film of Zr(0001) on B-ended ScB$_2$(11$\bar{2}$1) (aluminium diboride structure) by ML-r2SCAN+rVV10 (remark: this method failed a lab check) → work of separation 5.08 J/m2
film of Al(001) on Al-ended Ti$_2$AlC(0001) (211 MAX structure) by ML-r2SCAN+rVV10 (remark: this method failed a lab check) → work of separation 2.20 J/m2
Rh(111) on NbO(110) (niobium monoxide structure) by ML-r2SCAN+rVV10 (remark: this method failed a lab check) → work of separation 3.95 J/m2
film of Sc(0001) on Ga$_2$O$_3$(100) (β-gallia structure) by ML-r2SCAN+rVV10 (remark: this method failed a lab check) → work of separation 2.73 J/m2
Ni(111) on C-ended W2C(110) (ζ-Fe2N structure) by ML-r2SCAN+rVV10 (remark: this method failed a lab check) → work of separation 3.71 J/m2
film of Fe(110) on YVO$_4$(100) (zircon structure) by ML-r2SCAN+rVV10 (remark: this method failed a lab check) → work of separation 1.26 J/m2
Ir(001) on KCl(001) (rock salt structure) by ML-r2SCAN+rVV10 (remark: this method failed a lab check) → work of separation 0.54 J/m2
Ba(110) on AlN(10−10) (wurtzite structure) by ML-r2SCAN+rVV10 (remark: this method failed a lab check) → work of separation 1.47 J/m2